Machine-learning estimates, not calculations

Formula & Theory & Remark & Work of separation [J/m²] \\
\hline
Te(10-10) covered by Ir(100) & ML-estimated r2SCAN+rVV10 & this method failed a lab check: work of separation & 2.85 \\
Fm-3m NaF(100) on I4/mcm RbN3(101) & ML-estimated r2SCAN+rVV10 & - & 0.21 \\
BAs(111)B covered by YCuO2(10-10) & ML-estimated r2SCAN+rVV10 & - & 0.89 \\
Cr2AlC(0001) covered by SrHg(111) & ML-estimated r2SCAN+rVV10 & - & 2.2 \\
Bi2Ir2O7(111) covered by TiAl(101) & ML-estimated r2SCAN+rVV10 & - & 4.25 \\
Ca(100) covered by Pt3Si(11-1) & ML-estimated r2SCAN+rVV10 & - & 2.9 \\
TiO2(101) (I4_1/amd) covered by Ir3Si(110) & ML-estimated r2SCAN+rVV10 & this method failed a lab check: work of separation & 1.57 \\
YPt2(111) covered by ZrMo2(111) & ML-estimated r2SCAN+rVV10 & - & 4.98 \\
HfC(100) covered by Al(111) & ML-estimated r2SCAN+rVV10 & - & 2.26 \\
Li2Te(110) covered by Zn(10-10) & ML-estimated r2SCAN+rVV10 & this method failed a lab check: work of separation & 0.52 \\
Rh(100) covered by PtAl(100) & ML-estimated r2SCAN+rVV10 & - & 3.84 \\
C2/m TaTe2(20-1) on Pnnm Zr2Se(010) & ML-estimated r2SCAN+rVV10 & - & 1.8 \\
InGaAs2(100) [zincblende (110)] covered by SrAgP(10-10) & ML-estimated r2SCAN+rVV10 & - & 0.66 \\
Cr3C2(001) covered by Pt3Si(10-1) & ML-estimated r2SCAN+rVV10 & - & 3.96 \\
Pnma Pt2Ge3(201) on Pm-3n W(110) & ML-estimated r2SCAN+rVV10 & - & 4.15 \\
YGe3(021) covered by NiAl(110) & ML-estimated r2SCAN+rVV10 & - & 2.05 \\
Sr(111) in contact with tungsten carbide-type MoC(10−11) & ML-estimated r2SCAN+rVV10 & this method has passed no lab check, and failed one on pairs that react & 2.05 \\
I41/amd ZrSiO4(110) on R-3m CsICl2(10-11) & ML-estimated r2SCAN+rVV10 & - & 0.66 \\
SiSe2(010) covered by NiGe(101) & ML-estimated r2SCAN+rVV10 & this method failed a lab check: work of separation & 0.54 \\
Ni3Sn4(001) covered by V3Si(110) & ML-estimated r2SCAN+rVV10 & - & 3.5 \\
P21/c PrCuS2(001) on R-3m AgScO2(11-20) & ML-estimated r2SCAN+rVV10 & - & 0.84 \\
P-6m2 WC(11-20) on Fm-3m K2Te(110) & ML-estimated r2SCAN+rVV10 & this method failed a lab check: work of separation & 1.14 \\
Ag2MoO4(110) covered by CdZnTe2(112) [zincblende (110)] & ML-estimated r2SCAN+rVV10 & - & 0.72 \\
Ru(0001) in contact with SnO2-terminated cubic perovskite-type BaSnO3(001) & ML-estimated r2SCAN+rVV10 & this method failed a lab check: a work of adhesion's change between two substrates & 2.05 \\